Learned estimates of DFT results:

[ML-r2SCAN+rVV10] Si10H8CdCl2Br2 (C2/c): effective mass of holes = 1.49 m0